Machine-learning estimates, not calculations

Calculations on NaRhO₂(10-14)/SnSb₂Te₄(0001) with estimated r²SCAN+rVV10 yield a work of separation of 0.65 J/m². Calculations on Zr₃Ge(100)/Mo₂B(101) with estimated r²SCAN+rVV10 yield a work of separation of 4.4 J/m². Calculations on NdPt₂(100)/V₃Ge(100) with estimated r²SCAN+rVV10 yield a work of separation of 3.8 J/m². Calculations on TiGa₃(001)/Li(100) with estimated r²SCAN+rVV10 yield a work of separation of 2.09 J/m². Calculations on Ni₃Se₂(10-11)/CuSe₂(101) with estimated r²SCAN+rVV10 yield a work of separation of 0.7 J/m². With estimated r²SCAN+rVV10, we obtain for Mg(10-11)/TiSe₂(0001) a work of separation of 1.22 J/m². Calculations on Zr₃AlN(010)/Au(111) with estimated r²SCAN+rVV10 yield a work of separation of 3.95 J/m². With estimated r²SCAN+rVV10, we obtain for MgCu₂(100)/TiSe₂(0001) a work of separation of 1.28 J/m². Calculations on Ni₃N(0001)/YPt₂(111) with estimated r²SCAN+rVV10 yield a work of separation of 3.86 J/m². With estimated r²SCAN+rVV10, we obtain for FeCo(110)/Co₂MnSi(111) a work of separation of 4.44 J/m². With estimated r²SCAN+rVV10, we obtain for RuAl(100)/PdAs₂(110) a work of separation of 4.15 J/m². Calculations on Cu(001)/TiB(101) with estimated r²SCAN+rVV10 (remark: this method has passed no lab check, and failed one on pairs that react) yield a work of separation of 3.2 J/m². Calculations on NbSi₂(0001)/ThNi₂(0001) with estimated r²SCAN+rVV10 yield a work of separation of 4.59 J/m². Calculations on I41/a BaMoO4(001) on R-3m NaHoS2(10-14) with estimated r²SCAN+rVV10 yield a work of separation of 0.78 J/m². Calculations on NiSb₂(101)/Ge(100) with estimated r²SCAN+rVV10 (remark: this method failed a lab check: work of separation) yield a work of separation of 1.37 J/m². Calculations on Ta(100)/Nb₅Ge₃(110) with estimated r²SCAN+rVV10 yield a work of separation of 4.19 J/m². Calculations on Al₃Sc(111)/NbN(110) with estimated r²SCAN+rVV10 (remark: this method has passed no lab check, and failed one on pairs that react) yield a work of separation of 3.09 J/m². Calculations on Pb(100)/CaAg(111) with estimated r²SCAN+rVV10 yield a work of separation of 1.18 J/m². Calculations on Im-3m Nb(110) on P4/nmm BiOCl(001) with estimated r²SCAN+rVV10 (remark: this method failed a lab check: work of separation) yield a work of separation of 0.92 J/m². With estimated r²SCAN+rVV10, we obtain for Co₂MnSi(110)/Ta₂C(01-11) a work of separation of 3.82 J/m². Calculations on PrB₆(111)/CsF(100) with estimated r²SCAN+rVV10 (remark: this method failed a lab check: work of separation) yield a work of separation of 0.44 J/m². Calculations on CuInSe₂(110)/LaTaO₄(100) with estimated r²SCAN+rVV10 yield a work of separation of 0.73 J/m². Calculations on NbGe₂(10-10)/Sr₂NBr(10-14) with estimated r²SCAN+rVV10 (remark: this method failed a lab check: work of separation) yield a work of separation of 1.52 J/m². Calculations on ZnSiAs₂(110)/LaGaO₃(100) with estimated r²SCAN+rVV10 yield a work of separation of 1.46 J/m². Calculations on Sr₃BiN(100)/ferroelectric orthorhombic ZrO₂(100) with estimated r²SCAN+rVV10 yield a work of separation of 1.74 J/m². With estimated r²SCAN+rVV10, we obtain for Zn₂V₂O₇(021)/InI(001) a work of separation of 0.44 J/m². With estimated r²SCAN+rVV10, we obtain for I-42m Cu2HgGeS4(001) on P-43n Ag3PO4(100) a work of separation of 0.68 J/m². Calculations on Ta₂Si(211)/Ba₃SnO(111) with estimated r²SCAN+rVV10 yield a work of separation of 1.99 J/m². With estimated r²SCAN+rVV10, we obtain for Nb₃Au(100)/NbC(100) a work of separation of 3 J/m². Calculations on PbSe(110)/BaBiO₃(10-1) with estimated r²SCAN+rVV10 yield a work of separation of 0.76 J/m². Calculations on TaB₂(0001)/Ca(111) with estimated r²SCAN+rVV10 yield a work of separation of 2.97 J/m². Calculations on P63/mmc NiSb(10-11) on P-4m2 AlInAs2(100) [zincblende (110)] with estimated r²SCAN+rVV10 (remark: this method failed a lab check: work of separation) yield a work of separation of 1.47 J/m².